Properties predicted by machine learning for real and hypothetical materials (not simulated directly)

- SrZr4Te3S3O19 (R3m): ML-r2SCAN+rVV10 bulk elastic modulus 51.5 GPa
- a-Ge23Hf3.7Bi3.3Nb3.3O66.7: ML-r2SCAN+rVV10 (remark: a learned potential made the glass) Young's modulus 53 GPa
- F5 Hg2 Sb1 (P1), (10-2) face: ML-r2SCAN+rVV10 ionization potential 6.59 eV
- Fm-3m RbH(100) on Ia-3 Y2O3(110): ML-r2SCAN+rVV10 (remark: this method failed a lab check) interface separation energy 0.71 J/m2
- double perovskite bismuth nickel manganese oxide (P21/c): ML-r2SCAN effective mass (holes) 1.46 m₀
- Ho1 Ni1 Sn1 (Pnma), pair of Ni_Sn and Sn_Ni antisite defects, charge: 0: ML-r2SCAN formation energy of a close antisite pair 2.07 eV
- a-Si16.9Sc16.1Mg4.5O62.5: ML-r2SCAN (remark: a learned potential made the glass) estimated electronic band gap taking tail states into account 4.29 eV
- Ca3 Sb1 (Pmmn), neutral calcium vacancy, Ca-rich: ML-r2SCAN E_f 0.57 eV
- interface of Si1−xGex (x = 0.9375) with AlxGa1−xAs (x = 0.4375) grown on GaAs0.875P0.125(001): ML-HSE06 with spin–orbit coupling (remark: this method failed a lab check) valence-band offset (Si0.0625Ge0.9375 minus Al0.4375Ga0.5625As) 0.82 eV
- a-Al–Si–Ti–O–N (26.2 at.% Al, 11.5 at.% Si, 2 at.% Ti, 48.2 at.% O and 12.1 at.% N): ML-r2SCAN (remark: a learned potential made the glass) formation energy E_f -2.64 eV/atom
- amorphous CoNbB alloy (atomic ratio Co:Nb:B = 74:6:20): ML-r2SCAN (remark: a learned potential made the glass) density 8.42 g/cm3
- K12La8Cd10In5Ge2Pb3 (P-1): ML-r2SCAN estimated band gap 0.00 eV
- C impurity in W at T = 600 K: ML-r2SCAN free energy change per solute atom on segregation from the bulk to grain boundaries -2.84 eV
- LaPd3/InGaP2(001) contact: ML-r2SCAN interface energy -0.17 J/m2
- As2 Li3 Lu1 (P-3m1): ML-HSE06+D3 (remark: without LO-TO splitting) highest optical phonon frequency at Γ 437 cm⁻¹
- Ag1 Al1 Ir2 Li6 (R-3m): ML-HSE06 estimated band gap 0.00 eV
- a-GeTeSe (atomic ratio Ge:Te:Se = 4:86:10): ML-r2SCAN with HSE06's shift (remark: a learned potential made the glass; this method failed a lab check) estimated Tauc gap 0.52 eV
- Al1 As3 K1 Na5 (P-1), (101) face: ML-r2SCAN ionization potential 2.60 eV
- B1 La2 (P-3m1): ML-r2SCAN+rVV10 bulk elastic modulus 30.5 GPa
- La0.5Y0.5GaO3/NaNbO3 on Sr0.5Pb0.5Ti0.75Ge0.25O3(001): an ML model of a dielectric-dependent hybrid with spin–orbit coupling (remark: this method failed a lab check) conduction-band offset (NaNbO3 minus La0.5Y0.5GaO3) -2.49 eV
- a-Al14.4La12.9Zr10.6O62.1: ML-r2SCAN (remark: a learned potential made the glass) static relative permittivity ε_r 18.8
- Bi2MnSnS6 (C2/m), Sn on Mn's site, in the growth that favours it most: ML-r2SCAN+rVV10 with HSE06 band edges (remark: further charges may be stable) E_form (E_F at midgap) -0.04 eV
- O4 Ti1 V1 (Pmma), (001) face: ML-r2SCAN+rVV10 WF 5.56 eV
- ScSbSe3 (R-3): ML-HSE06 estimated band gap 1.29 eV
- La impurity in Pt at T = 700 K: ML-r2SCAN free energy change per solute atom on segregation from the bulk to grain boundaries -1.38 eV
- Li1 Pd2 Sb1 (Pmmn): ML-r2SCAN heat of formation -0.59 eV/atom
- Pt1 Sn4 (Ccce), neutral tin vacancy, Sn-rich: ML-r2SCAN E_f 0.68 eV
- Ag9 Pd4 Sr2 (Cmmm): ML-r2SCAN bulk elastic modulus 89 GPa
- β-Al1.5Ga0.5O3/β-AlGaO3 on β-Al0.25Ga1.75O3(010): an ML model of a dielectric-dependent hybrid with spin–orbit coupling (remark: this method failed a lab check) valence-band offset (β-Al1.5Ga0.5O3 minus β-AlGaO3) -0.13 eV
- Cr1 Mn1 O12 V4 (P1): ML-r2SCAN+U average electron effective mass 5.4 m₀
- Ge1 In4 S4 (Pa-3), aluminum-on-germanium substitution: an ML model of the study of a defect (r2SCAN, against HSE06's band edges, with one trapped carrier's self-interaction removed) (remark: further charges may be stable) defect formation enthalpy at mid-gap E_F under the growth conditions most favourable to the defect 1.16 eV
- a-Al2O3 on a Ga2AsSb substrate: ML-r2SCAN with hybrid band edges (remark: a learned potential made the glass; this method failed a lab check) electron tunneling barrier 2.62 eV